ML estimates for materials that may not exist (not calculations).

We ran ML-r²SCAN on TiSi on an InAs (001) substrate and found that its interfacial energy per unit area (γ_int) is 0.75 J/m2.
We ran ML-r²SCAN on Mn3As4 (C2/m, #12) and found that its B0 is 66 GPa.
We ran ML-r2SCAN with HSE06 band edges on Y-site Zr in BaY4Si5O17 (P21/m, #11) (remark: further charges may be stable) and found that its trap level Et − Ev (+/0) is 5.37 eV.
When Ti-site Cr in Zn2Ti3O8 (P63mc, #186) is calculated with ML-r2SCAN with HSE06 band edges (remark: further charges may be stable), the trap level Et − Ev (0/-) is 2.19 eV.
We ran ML-r2SCAN+rVV10 on La2WO5(O2) (P-1) and found that its E_form is -2.96 eV per atom.
We ran ML-r²SCAN on a (101) slab of Ti16B2BrN17 (Pnma, #62) and found that its γ_surf is 1.26 J/m2.
When V16Ge3CSe15 (R3, #146) is calculated with ML-r²SCAN, the estimated energy gap is 0.00 eV.
We ran ML-HSE06+SOC on In0.4375Ga0.5625As0.9375Sb0.0625/In0.75Al0.125Ga0.125As0.0625P0.9375 on InP(001) (remark: this method failed a lab check) and found that its valence band discontinuity ΔEv (positive if higher in In0.4375Ga0.5625As0.9375Sb0.0625) is 0.48 eV.
When Ra-site Sm in RaPb2Se3 (Immm, #71) is calculated with ML-HSE (remark: further charges may be stable; 4f levels left out), the trap level Et − Ev (+/0) is 1.65 eV.
When the junction between SrSnO3 and KNb0.5Sb0.5O3, strained to KSbO3 (001) is calculated with an ML model of a dielectric-dependent hybrid+SOC (remark: this method failed a lab check), the conduction band discontinuity ΔEc (positive if higher in KNb0.5Sb0.5O3) is 0.21 eV.
When the CoSi2 (110)–1L-Bi2Se3 interface is calculated with ML-r2SCAN+rVV10, the work of separation without relaxation is 1.50 J/m2.
We ran ML-r2SCAN+rVV10 on a (110) slab of Mg4MnTe4S (I-4, #82) (from the bulk band edges) and found that its E_vac − E_VBM is 6.11 eV.
We ran ML-RPBE on a (10-10) slab of MgPt3Pb4 (P63/mmc, #194) and found that its DFT-RPBE adsorption energy E_ads of S is -0.61 eV.
When C8H8AgN3O3 (P-1, #2) is calculated with ML-HSE, the static dielectric constant is 4.69.
When Si–Ba–La–O–N glass (30.8 at.% Si, 6.6 at.% Ba, 3.7 at.% La, 29.5 at.% O and 29.5 at.% N) is calculated with ML-r2SCAN+rVV10 (remark: a learned potential made the glass), the energy of formation ΔEf is -2.13 eV per atom.
We ran ML-r²SCAN on SnGe5Si (I-4, #82) and found that its estimated energy gap is 0.46 eV.
When LuB3O6 (P2/c, #13) is calculated with ML-r2SCAN+U and HSE06, the high-frequency dielectric constant is 3.02.
We ran ML-HSE on Sr(SCN)Cl (P21/m) and found that its E_form is -1.19 eV per atom.
We ran ML-r²SCAN on Ir2Si on a CdSe (10-10) substrate and found that its interfacial energy per unit area (γ_int) is 1.25 J/m2.
We ran ML-r²SCAN on MgV5Co3 (Pmma, #51) and found that its E_form is -0.03 eV per atom.
We ran ML-HSE on Ba(BF4)2 (P-4n2) and found that its estimated energy gap is 10.27 eV.
When amorphous Zn55Ba30Hf11Sn4 oxynitride with 25% N is calculated with ML-r2SCAN with HSE06's shift (remark: a learned potential made the glass; this method failed a lab check), the estimated Eg (Tauc) is 2.64 eV.
When GaGeTe glass (atomic ratio Ga:Ge:Te = 14:24:62) is calculated with ML-r2SCAN+D3 (remark: a learned potential made the glass), the per-atom formation energy is -0.05 eV per atom.
When a (101) slab of Mn3FeCo5B7 (Imma, #74) is calculated with ML-r²SCAN, the γ_surf is 2.60 J/m2.